Surrogate-model predictions

When Ga_{i} diffusion in bixbyite In2O3 (triply positive) is calculated with ML-estimated DFT-HSE06, the migration barrier is 1.07 eV.